Output of a DFT surrogate for possibly hypothetical materials (not calculations):

With ML-r2SCAN+U, we obtain for monoclinic CaYV2O6 (Pc) a modulus of elasticity of 250 GPa. Calculations on Y3GaO6 (R-3) with ML-r2SCAN shifted to the HSE06 gap yield a static refractive index n(0) of 1.90. With ML-r2SCAN meta-GGA, we obtain for orthorhombic SmTm2Ga9Pd2Au4 (Cmmm) an interband part of Im ε(ω) at a photon energy of 0.75 eV of 48.0. With ML-r2SCAN+rVV10, we obtain for triclinic Mg4In3Bi2 (P-1) a Poisson's ratio ν of 0.390. With ML-r2SCAN+rVV10, we obtain for tetragonal strontium hydride chloride (001) on trigonal CaZn2P2(10-11) an interface dipole potential step ΔV of -0.31 eV. With ML-r2SCAN meta-GGA, we obtain for monoclinic Ga2Ir3Fe4 (P21/c) a density of 13.1 g/cm3. Calculations on GaCaO2Cl (P21/m) with ML-r2SCAN meta-GGA yield an estimated band gap with SOC of 4.54 eV. Calculations on SrMg4O5 (P-1) with ML-r2SCAN meta-GGA yield an E_coh of 5.08 eV/atom.